Rough figures, taken from calculations and perturbed at random

crystal  system  functional  remark  energy gain upon In_Hf(0) + Mg_Hf(+1) → In_Hf–Mg_Hf(+1) [eV]
baddeleyite-type HfO2  In_Hf substitution next to Mg substituting for Hf  approximate HSE06  the host may rearrange around In_Hf–Mg_Hf(+1); the host may rearrange around Mg_Hf(+1)  0.33